Estimates, from a fitted model

# ML-estimated volume per atom [Å³]; ML-estimated elastic modulus [GPa]; ML-estimated shear modulus [gigapascals]; ML-estimated formation enthalpy [eV/atom]; ML-estimated thermal conductivity [W/mK]
EuIrSn1.8Fe0.2, 22.8 100 37.4 -0.64 2.0
TbCO, 14.69 100 39.8 -2.3 5.5
CaCuMo$_2$O$_8$, 13.65 80 30.4 -2.1 2.2
K2Ga2S6Ge, 25.2 35 13.3 -1.1 1.3
NiH$_6$C$_2$SON, 10.10 28 10.8 -0.33 1.8
Ru$_{0.94}$Cu$_{0.06}$O$_2$, 10.35 260 97 -1.1 24
Nd$_2$CuTe$_2$Cr$_2$O$_{14}$ (#2), 12.91 140 52 -2.2 2.8
V$_2$BP$_3$S$_{12}$, 22.4 30 11.8 -0.58 2.4
Rb$_2$NiO$_2$F, 18.56 41 15.5 -1.8 1.4
Ni$_3$Ir (#225), 11.82 260 98 0.01 65
Sr$_3$Rh$_4$Pb$_{11.7}$Ge$_{1.3}$, 25.3 59 21.8 -0.37 7.5
AlSnPd$_3$SeS, 18.29 80 30.5 -0.68 14
Rb$_2$MnSO$_4$Cl$_3$, 22.0 20 8.0 -1.9 1.0
Sr$_2$Ca$_6$Sb$_5$, 33.7 53 21.8 -1.2 2.2
K$_3$GdGa$_3$Sb$_{12}$S$_{12}$I, 28.6 36 14.4 -0.67 0.70
Li$_9$Ti$_{14}$O$_{35}$, 10.81 170 64 -3.1 3.7